Machine-learning estimates, not calculations

P4/mmm CoPt(001) on Pnma IrGe(101) by surrogate r²SCAN+rVV10 -> work of interfacial separation 3.7 J m-2
Cu(111) [Fm-3m] deposited on Ti3AlC(110) [Pm-3m] by surrogate r²SCAN+rVV10 -> work of interfacial separation 3.9 J m-2
ThGe(100) [Fm-3m] deposited on YB6(110) [Pm-3m] by surrogate r²SCAN+rVV10 -> work of interfacial separation 2.2 J m-2
Cu3VS4(110) [P-43m] deposited on CuCl(110) [F-43m] by surrogate r²SCAN+rVV10 -> work of interfacial separation 0.6 J m-2
Ir4Si5(001) [P21/m] deposited on HoAs(100) [Fm-3m] by surrogate r²SCAN+rVV10 -> work of interfacial separation 1.8 J m-2
Ti2O3(0001) [R-3c] deposited on KCl(100) [Fm-3m] by surrogate r²SCAN+rVV10 (remark: this method failed a lab check: work of separation) -> work of interfacial separation 0.7 J m-2
CuZn(110) in contact with Sr-ended SrHfO3(010) by surrogate r²SCAN+rVV10 (remark: this method failed a lab check: a work of adhesion's change between two substrates) -> work of separation (WoS) 1 J m-2
Zr3Te(100) [I-4] deposited on NaTmS2(10-14) [R-3m] by surrogate r²SCAN+rVV10 (remark: this method failed a lab check: work of separation) -> work of interfacial separation 1.4 J m-2
Pd3Te2(110) [Cmcm] deposited on LaH2(111) [Fm-3m] by surrogate r²SCAN+rVV10 -> work of interfacial separation 2.1 J m-2
Fm-3m YB12(110) on R3m GeTe(11-20) by surrogate r²SCAN+rVV10 (remark: this method failed a lab check: work of separation) -> work of interfacial separation 1.6 J m-2
NbGe2(0001) [P6222] deposited on Li(100) [Im-3m] by surrogate r²SCAN+rVV10 -> work of interfacial separation 1.7 J m-2
Pnma CoB(110) on Im-3m Fe(100) by surrogate r²SCAN+rVV10 -> work of interfacial separation 4.6 J m-2
NbPd3(001) [I4/mmm] deposited on Ba2NF(10-14) [R-3m] by surrogate r²SCAN+rVV10 (remark: this method failed a lab check: work of separation) -> work of interfacial separation 2.6 J m-2
NbP(101) [I41md] deposited on Hf5Ge3(10-11) [P63/mcm] by surrogate r²SCAN+rVV10 -> work of interfacial separation 3.6 J m-2
Hf(0001) [P63/mmc] deposited on CsCuO(100) [Cmcm] by surrogate r²SCAN+rVV10 (remark: this method failed a lab check: work of separation) -> work of interfacial separation 1.9 J m-2
InBi(102) [P4/nmm] deposited on V(110) [Im-3m] by surrogate r²SCAN+rVV10 -> work of interfacial separation 2.4 J m-2
Ir(111) [Fm-3m] deposited on SrZrO3(110) [Pm-3m] by surrogate r²SCAN+rVV10 (remark: this method failed a lab check: work of separation) -> work of interfacial separation 1.6 J m-2
Li(100) [Im-3m] deposited on Y2C(10-14) [R-3m] by surrogate r²SCAN+rVV10 -> work of interfacial separation 1.1 J m-2
Hf5Ge3(10-10) [P63/mcm] deposited on Rb2S(110) [Fm-3m] by surrogate r²SCAN+rVV10 (remark: this method failed a lab check: work of separation) -> work of interfacial separation 1 J m-2
Fe3O4(100) [Fd-3m] deposited on CaMg2N2(0001) [P-3m1] by surrogate r²SCAN+rVV10 (remark: this method failed a lab check: work of separation) -> work of interfacial separation 1.9 J m-2
TiO2(101) [P42/mnm] deposited on MgBe2N2(10-11) [P-3m1] by surrogate r²SCAN+rVV10 -> work of interfacial separation 1.3 J m-2
YMg(110) [Pm-3m] deposited on Cu(111) [Fm-3m] by surrogate r²SCAN+rVV10 -> work of interfacial separation 2.8 J m-2
Ce(001) on CaWO4(001) (scheelite structure) by surrogate r²SCAN+rVV10 (remark: this method failed a lab check: a work of adhesion's change between two substrates) -> work of separation (WoS) 1.4 J m-2
NbSi2(0001) [P6222] deposited on Mg3Sb2(10-11) [P-3m1] by surrogate r²SCAN+rVV10 (remark: this method failed a lab check: work of separation) -> work of interfacial separation 1.6 J m-2
P42/m PdS(110) on P21/m HfSe3(001) by surrogate r²SCAN+rVV10 -> work of interfacial separation 0.3 J m-2
TaP(101) [I41md] deposited on YPd3(111) [Pm-3m] by surrogate r²SCAN+rVV10 -> work of interfacial separation 3 J m-2
Pd2B(110) [Pnnm] deposited on GeO2(10-10) [P3121] by surrogate r²SCAN+rVV10 (remark: this method failed a lab check: work of separation) -> work of interfacial separation 2 J m-2
Pd3Sn(110) [Pm-3m] deposited on AgGaS2(101) [I-42d] by surrogate r²SCAN+rVV10 (remark: this method failed a lab check: work of separation) -> work of interfacial separation 1.6 J m-2
Fm-3m InTe(111) on R-3m MgAl2Se4(0001) by surrogate r²SCAN+rVV10 (remark: this method failed a lab check: work of separation) -> work of interfacial separation 0.2 J m-2
Pd4S(100) [P-421c] deposited on SrCN2(01-12) [R-3m] by surrogate r²SCAN+rVV10 (remark: this method failed a lab check: work of separation) -> work of interfacial separation 1.2 J m-2
ZrGe2(010) [Cmcm] deposited on SrZnF4(001) [I41/a] by surrogate r²SCAN+rVV10 (remark: this method failed a lab check: work of separation) -> work of interfacial separation 1.2 J m-2
Au(111) in contact with KMgF3(110) by surrogate r²SCAN+rVV10 (remark: this method failed a lab check: a work of adhesion's change between two substrates) -> work of separation (WoS) 0.4 J m-2